* PbHf0.75Ti0.25O3/BaZr0.75Sn0.25O3, coherently strained to (001)-oriented GdScO3: an ML model of a dielectric-dependent hybrid with spin–orbit coupling (remark: this method failed a lab check) conduction band offset Ec(second layer) − Ec(first layer) 1.31 eV
* Ba0.5Pb0.5TiO3/Sr0.5Pb0.5Zr0.25Sn0.75O3 on Y0.5La0.5ScO3(001): an ML model of a dielectric-dependent hybrid with spin–orbit coupling (remark: this method failed a lab check) conduction band offset Ec(second layer) − Ec(first layer) 1.44 eV
* β-Al0.75In0.25GaO3/β-Al0.5Ga1.5O3 on β-Al0.75In0.5Ga0.75O3(−201): an ML model of a dielectric-dependent hybrid with spin–orbit coupling (remark: this method failed a lab check) conduction band offset Ec(second layer) − Ec(first layer) -0.23 eV
* SrGeO3/SrTiO3 on PrScO3(001): an ML model of a dielectric-dependent hybrid with spin–orbit coupling (remark: this method failed a lab check) conduction band offset Ec(second layer) − Ec(first layer) 1.32 eV